Surrogate-model predictions

Q: What does surrogate r2SCAN give for S_C with a neighbouring V_C with charge -2 in 4H-SiC?
A: The hopping barrier for long-range diffusion is 4.02 eV.